# Properties predicted by machine learning for known or invented materials

At the ML-HSE level, N on O's site in MgSn2O2(PO4)2 in P21/c (remark: further charges may be stable) shows a (1+/0) level relative to the valence band maximum of 0.89 eV.

At the ML-HSE level, P replacing C in antifluorite Be2C (remark: further charges may be stable) shows a (1+/0) level relative to the valence band maximum of 1.88 eV.

At the ML-HSE level, F replacing S in AgBS2 in P2_1, no. 4 (remark: further charges may be stable) shows a (1+/0) level relative to the valence band maximum of 1.78 eV.

According to ML-HSE, Br replacing Se in ZrSe3 in P2_1/m, no. 11 (remark: further charges may be stable) has a (1+/0) level relative to the valence band maximum of 1.01 eV.

According to ML-HSE, N replacing O in Ca2SnSiO4Br2 in P-1, no. 2 (remark: further charges may be stable) has a (1+/0) level relative to the valence band maximum of 0.71 eV.

According to ML-HSE, Mg replacing Cu in KCuSe in Pnma, no. 62 (remark: further charges may be stable) has a (1+/0) level relative to the valence band maximum of 1.84 eV.

At the ML-HSE level, a vacant N site in NaCdSiN5 in I-42d, no. 122 (remark: further charges may be stable) shows a (1+/0) level relative to the valence band maximum of 2.19 eV.

At the ML-HSE level, a vacant O site in Mg(IO3)2·H2O in P2_1/c, no. 14 (remark: further charges may be stable) shows a (1+/0) level relative to the valence band maximum of 2.02 eV.

At the ML-r²SCAN with HSE06 band edges level, Ir on Mg's site in Mg2GaSbN4 in Pmn21 (remark: further charges may be stable) shows a (1+/0) level relative to the valence band maximum of 1.89 eV.

At the ML-r²SCAN with HSE06 band edges level, Ca on the Al site in Ca4Al6WO16 in I-43m, no. 217 (remark: further charges may be stable) shows a (1+/0) level relative to the valence band maximum of 0.95 eV.

According to ML-r²SCAN with HSE06 band edges, Te replacing P in BeP2 in P4_32_12, no. 96 (remark: further charges may be stable) has a (1+/0) level relative to the valence band maximum of 1.64 eV.

According to ML-r²SCAN with HSE06 band edges, Au replacing Sc in ScNbO4 in Pnc2, no. 30 (remark: further charges may be stable) has a (1+/0) level relative to the valence band maximum of 1.84 eV.

At the ML-HSE level, an Y interstitial in YSeF in P4/nmm, no. 129 (remark: further charges may be stable) shows a (1+/0) level relative to the valence band maximum of 1.96 eV.

At the ML-r²SCAN+rVV10 with HSE06 band edges level, Cl on Te's site in InGa2Te3 in C2/m (remark: further charges may be stable) shows a (1+/0) level relative to the valence band maximum of 0.99 eV.

According to ML-HSE, a vacant H site in C6H4N4O3Zn in P2_1/c, no. 14 (remark: further charges may be stable) has a (1+/0) level relative to the valence band maximum of 2.45 eV.

At the ML-DD-RSH-CAM level, O vacancy in CaGa2O4 in Pbcm (remark: further charges may be stable) shows a (1+/0) level relative to the valence band maximum of 4.47 eV.

According to ML-r²SCAN with HSE06 band edges, Lu on Cd's site in Cd4ZnS5 in R3m (remark: further charges may be stable) has a (1+/0) level relative to the valence band maximum of 2.14 eV.

According to ML-DD-RSH-CAM, an O interstitial in MgO2 in I4/mcm, no. 140 (remark: further charges may be stable) has a (1+/0) level relative to the valence band maximum of 1.93 eV.

At the ML-r²SCAN+rVV10 with HSE06 band edges level, Sb replacing W in WSe2 in P6_3/mmc, no. 194 (remark: further charges may be stable) shows a (1+/0) level relative to the valence band maximum of 0.28 eV.

At the ML-r²SCAN with HSE06 band edges level, Gd on Mg's site in BaMgO2 in Pnma (remark: further charges may be stable; 4f levels left out) shows a (1+/0) level relative to the valence band maximum of 4.50 eV.

At the ML-HSE level, F replacing O in Ag2Ti4O9 in C2/m, no. 12 (remark: further charges may be stable) shows a (1+/0) level relative to the valence band maximum of 2.54 eV.

According to ML-r²SCAN with HSE06 band edges, Fe replacing Mg in MgCd7O8 in P3m1, no. 156 (remark: further charges may be stable) has a (1+/0) level relative to the valence band maximum of 1.59 eV.

At the ML-HSE level, Ga replacing Mg in Mg2GeO4 in Imma, no. 74 (remark: further charges may be stable) shows a (1+/0) level relative to the valence band maximum of 4.87 eV.

According to ML-r²SCAN with HSE06 band edges, Nd replacing Fe in C24H30Fe4O14 in P-1, no. 2 (remark: further charges may be stable; 4f levels left out) has a (1+/0) level relative to the valence band maximum of 1.20 eV.

At the ML-r²SCAN with HSE06 band edges level, Ho replacing Cd in Cd2Si2AsP3 in C2, no. 5 (remark: further charges may be stable; 4f levels left out) shows a (1+/0) level relative to the valence band maximum of 1.81 eV.

According to ML-DD-RSH-CAM, O vacancy in Pu(SeO3)2 in P21/c (remark: further charges may be stable) has a (1+/0) level relative to the valence band maximum of 2.77 eV.

According to ML-DD-RSH-CAM, a vacant O site in AlRuO3 in P-31m, no. 162 (remark: further charges may be stable) has a (1+/0) level relative to the valence band maximum of 1.12 eV.

According to ML-DD-RSH-CAM, Nb replacing Ge in Ge3ZrO8 in P-1, no. 2 (remark: further charges may be stable) has a (1+/0) level relative to the valence band maximum of 4.59 eV.

At the ML-r²SCAN+rVV10 with HSE06 band edges level, a vacant F site in SbSF in P2_1/m, no. 11 (remark: further charges may be stable) shows a (1+/0) level relative to the valence band maximum of 1.67 eV.

At the ML-r²SCAN with HSE06 band edges level, Cl replacing O in Bi2(SeO3)2(SeO4) in C2/c, no. 15 (remark: further charges may be stable) shows a (1+/0) level relative to the valence band maximum of 2.45 eV.

According to ML-HSE, a Mg interstitial in MgZn2O3 in Cc, no. 9 (remark: further charges may be stable) has a (1+/0) level relative to the valence band maximum of 3.22 eV.

According to ML-r²SCAN with HSE06 band edges, a vacant Si site in Be2GeSiSb4 in I-4, no. 82 (remark: further charges may be stable) has a (1+/0) level relative to the valence band maximum of 0.02 eV.